# Neural-network predictions

Compound, Method, Remark, n-type SBH [eV]
lead/AlGaN2(000-1) interface, ML-r2SCAN with HSE06 band edges, this method failed a lab check, 2.77